Estimates, from a fitted model

# ML-estimated Hill shear modulus [GPa]; ML-estimated formation enthalpy [eV atom⁻¹]; ML-estimated linear expansion coefficient [10⁻⁶ K⁻¹]
AlCo2Ge2: 78, -0.31, 11.8
N3Sn [Cmcm]: 46.6, 0.44, 14.4
Be17Ba12O29: 48.6, -3.09, 10.6
Ti0.9Cr0.1N0.964: 179, -1.70, 9.5
FeSiHO4: 63, -2.17, 8.1
S3C: 7.7, 0.14, 26.6
Mo2Ni: 104, -0.04, 8.2
Sn2CdTl4Sb2F24: 11.9, -2.35, 23.9
Mg2SiSeO3: 51, -2.71, 9.2
Pt0.87Pr0.13O1.9: 65, -0.96, 6.2
Zr3GeC2: 116, -1.02, 7.5
NiSm2SrO5 [P4/mbm]: 69, -3.05, 11.7
CoTe: 43.1, -0.20, 14.1
Zr3Si0.7Ge0.3C2: 119, -0.99, 8.1
Sc0.9Y5.1N5: 103, -1.83, 8.8
AlSiMo: 123, -0.44, 8.8
RbRuNO: 24.1, -0.69, 17.6
BiCoF6: 19.7, -2.24, 22.6
Mg3Sb0.199Mo0.796Bi0.995Te0.01: 34.2, -0.19, 16.1
TlFe3Te4: 12.9, -0.20, 18.4
NbYBi2O7: 51, -2.41, 8.3
Ce7Cs2: 6.7, 0.04, 20.9
Ti3MnBN: 135, -1.05, 8.7
AlLiTe2O6: 33.7, -1.92, 14.7